{"formula": "Si2ON2", "sg": "Cmc2_1, No. 36", "case": "Zn at an interstitial site", "xc": "an ML model of the study of a defect (r²SCAN, against HSE06's band edges)", "remark": "further charges may be stable", "mid-gap defect formation energy in the most favourable chemical-potential limit [eV]": 3.25}
{"formula": "In2O3", "sg": "R-3c, No. 167", "case": "In-site Cr, optimal growth conditions for forming the defect", "xc": "ML-r²SCAN with HSE06 band edges", "remark": "further charges may be stable", "ΔHf (EF = E_VBM + Eg/2) [eV]": -0.29}
{"formula": "HgS", "sg": "P3_221, No. 154", "case": "Hg-site Li", "xc": "an ML model of the study of a defect (r²SCAN+rVV10, against HSE06's band edges)", "remark": "further charges may be stable", "mid-gap defect formation energy in the most favourable chemical-potential limit [eV]": 0.49}
{"formula": "LaNI", "sg": "C2/m, No. 12", "case": "I-site O, optimal growth conditions for forming the defect", "xc": "ML-r²SCAN with HSE06 band edges", "remark": "further charges may be stable", "ΔHf (EF = E_VBM + Eg/2) [eV]": 1.92}
{"formula": "Ca2ZnWO6", "sg": "I4/m", "case": "Zn on Ca's site, in the growth that favours it most", "xc": "ML-r²SCAN with HSE06 band edges", "remark": "further charges may be stable", "ΔHf (EF = E_VBM + Eg/2) [eV]": 1.31}
{"formula": "O", "sg": "Cmcm", "case": "Zn on O's site, in the growth that favours it most", "xc": "ML-r²SCAN with HSE06 band edges", "remark": "further charges may be stable", "ΔHf (EF = E_VBM + Eg/2) [eV]": 2.45}
{"formula": "Hf3TiO8", "sg": "P-1", "case": "Y on Hf's site, in the growth that favours it most", "xc": "ML-r²SCAN with HSE06 band edges", "remark": "further charges may be stable", "ΔHf (EF = E_VBM + Eg/2) [eV]": 0.68}
{"formula": "Bi2O2(SnO3)", "sg": "Aem2", "case": "Ni on Bi's site, in the growth that favours it most", "xc": "ML-r²SCAN+rVV10 with HSE06 band edges", "remark": "further charges may be stable", "ΔHf (EF = E_VBM + Eg/2) [eV]": 1.67}
{"formula": "Ge3As2O9", "sg": "P63/m", "case": "interstitial Se, in the growth that favours it most", "xc": "ML-r²SCAN with HSE06 band edges", "remark": "further charges may be stable", "ΔHf (EF = E_VBM + Eg/2) [eV]": 2.49}
{"formula": "Mg3B2N4", "sg": "Pnnm, No. 58", "case": "H at an interstitial site, optimal growth conditions for forming the defect", "xc": "ML-r²SCAN with HSE06 band edges", "remark": "further charges may be stable", "ΔHf (EF = E_VBM + Eg/2) [eV]": 1.20}
{"formula": "Cd4TeSe3", "sg": "Pmm2, No. 25", "case": "Te-site H", "xc": "an ML model of the study of a defect (r²SCAN+rVV10, against HSE06's band edges, with one trapped carrier's self-interaction removed)", "remark": "further charges may be stable", "mid-gap defect formation energy in the most favourable chemical-potential limit [eV]": 1.39}
{"formula": "lisitsynite (KSi2BO6)", "case": "vacancy on the K sublattice, optimal growth conditions for forming the defect", "xc": "ML-r²SCAN with HSE06 band edges", "remark": "further charges may be stable", "ΔHf (EF = E_VBM + Eg/2) [eV]": -0.14}
{"formula": "KGe3As3", "sg": "Pbam", "case": "S on As's site, in the growth that favours it most", "xc": "ML-r²SCAN with HSE06 band edges", "remark": "further charges may be stable", "ΔHf (EF = E_VBM + Eg/2) [eV]": 1.14}
{"formula": "Mg2Ni3O8", "sg": "C2/m, No. 12", "case": "Ni-site Fe", "xc": "an ML model of the study of a defect (r²SCAN, against HSE06's band edges)", "remark": "further charges may be stable", "mid-gap defect formation energy in the most favourable chemical-potential limit [eV]": 0.05}
{"formula": "Bi4As2Se3", "sg": "P-3m1", "case": "Pb on Bi's site", "xc": "an ML model of the study of a defect (r²SCAN+rVV10, against HSE06's band edges)", "remark": "further charges may be stable", "mid-gap defect formation energy in the most favourable chemical-potential limit [eV]": 0.32}
{"formula": "Ca2MgO3", "sg": "P-3m1, No. 164", "case": "Ca-site Li, optimal growth conditions for forming the defect", "xc": "ML-r²SCAN with HSE06 band edges", "remark": "further charges may be stable", "ΔHf (EF = E_VBM + Eg/2) [eV]": -0.62}
{"formula": "Ba2YScS5", "sg": "Cmc2_1, No. 36", "case": "vacancy on the Sc sublattice, optimal growth conditions for forming the defect", "xc": "ML-r²SCAN with HSE06 band edges", "remark": "further charges may be stable", "ΔHf (EF = E_VBM + Eg/2) [eV]": 1.78}
{"formula": "GdSc3Si2O9", "sg": "C2/m, No. 12", "case": "Si-site S, optimal growth conditions for forming the defect", "xc": "ML-r²SCAN with HSE06 band edges", "remark": "further charges may be stable", "ΔHf (EF = E_VBM + Eg/2) [eV]": 3.54}
{"formula": "HfSi2O6", "sg": "C2/c, No. 15", "case": "Si-site Al", "xc": "an ML model of the study of a defect (r²SCAN, against HSE06's band edges, with one trapped carrier's self-interaction removed)", "remark": "further charges may be stable", "mid-gap defect formation energy in the most favourable chemical-potential limit [eV]": 0.04}
{"formula": "La2Ti2SiO9", "sg": "C2/m", "case": "interstitial H, in the growth that favours it most", "xc": "ML-r²SCAN with HSE06 band edges", "remark": "further charges may be stable", "ΔHf (EF = E_VBM + Eg/2) [eV]": -0.27}
{"formula": "Sn2GeSi", "sg": "I-42d", "case": "interstitial H", "xc": "an ML model of the study of a defect (r²SCAN, against HSE06's band edges)", "remark": "further charges may be stable", "mid-gap defect formation energy in the most favourable chemical-potential limit [eV]": 1.69}
{"formula": "GeSi2O6", "sg": "C2/c, No. 15", "case": "Ge-site Y, optimal growth conditions for forming the defect", "xc": "ML-r²SCAN with HSE06 band edges", "remark": "further charges may be stable", "ΔHf (EF = E_VBM + Eg/2) [eV]": 2.35}
{"formula": "Li4BaAs2", "sg": "R-3m", "case": "As vacancy, in the growth that favours it most", "xc": "ML-r²SCAN with HSE06 band edges", "remark": "further charges may be stable", "ΔHf (EF = E_VBM + Eg/2) [eV]": 0.25}
{"formula": "TiS3", "sg": "P2_1/m, No. 11", "case": "Na at an interstitial site", "xc": "an ML model of the study of a defect (r²SCAN+rVV10, against HSE06's band edges)", "remark": "further charges may be stable", "mid-gap defect formation energy in the most favourable chemical-potential limit [eV]": 1.17}
{"formula": "TeSe2", "sg": "C2, No. 5", "case": "Li at an interstitial site", "xc": "an ML model of the study of a defect (r²SCAN+rVV10, against HSE06's band edges)", "remark": "further charges may be stable", "mid-gap defect formation energy in the most favourable chemical-potential limit [eV]": 0.81}
{"formula": "CdZn4Se5", "sg": "R3m, No. 160", "case": "Se interstitial, optimal growth conditions for forming the defect", "xc": "ML-r²SCAN with HSE06 band edges", "remark": "further charges may be stable", "ΔHf (EF = E_VBM + Eg/2) [eV]": 1.82}
{"formula": "K3GePo3", "sg": "C2/c, No. 15", "case": "B at an interstitial site", "xc": "an ML model of the study of a defect (r²SCAN+rVV10, against HSE06's band edges)", "remark": "further charges may be stable", "mid-gap defect formation energy in the most favourable chemical-potential limit [eV]": 2.82}
{"formula": "Cu3PSe4", "sg": "Pmn2_1, No. 31", "case": "Zn at an interstitial site", "xc": "an ML model of the study of a defect (r²SCAN, against HSE06's band edges)", "remark": "further charges may be stable", "mid-gap defect formation energy in the most favourable chemical-potential limit [eV]": 2.59}
{"formula": "Bi3ScO6", "sg": "R-3, No. 148", "case": "Bi-site Pt", "xc": "an ML model of the study of a defect (r²SCAN, against HSE06's band edges)", "remark": "further charges may be stable", "mid-gap defect formation energy in the most favourable chemical-potential limit [eV]": 1.30}
{"formula": "SrB2O4", "sg": "Pbcn", "case": "N on O's site, in the growth that favours it most", "xc": "ML-r²SCAN with HSE06 band edges", "remark": "further charges may be stable", "ΔHf (EF = E_VBM + Eg/2) [eV]": 2.03}
{"formula": "Sr4SiP4", "sg": "P42/nmc", "case": "P vacancy, in the growth that favours it most", "xc": "ML-r²SCAN with HSE06 band edges", "remark": "further charges may be stable", "ΔHf (EF = E_VBM + Eg/2) [eV]": 0.58}
{"formula": "MgIn2SnAs4", "sg": "I-42m", "case": "P on Sn's site, in the growth that favours it most", "xc": "ML-r²SCAN+rVV10 with HSE06 band edges", "remark": "further charges may be stable", "ΔHf (EF = E_VBM + Eg/2) [eV]": 0.92}